## 1L MoSi₂N₄ in contact with IrO₂(110)
ML-r2SCAN+rVV10 with HSE06 band edges results
remark: this method failed a lab check
Schottky barrier height for electrons: 1.63 eV

## 1L BiOCl in contact with ZrTe₂
ML-r2SCAN+rVV10 with HSE06 band edges results
remark: this method failed a lab check
Schottky barrier height for electrons: 0.32 eV

## 1L Sb₂Te₃ in contact with CoSi₂(111)
ML-r2SCAN+rVV10 with HSE06 band edges results
remark: this method failed a lab check
Schottky barrier height for electrons: -0.03 eV

## 1L MoSSe (S side down) in contact with In(001)
ML-r2SCAN+rVV10 with HSE06 band edges results
remark: this method failed a lab check
Schottky barrier height for electrons: 0.26 eV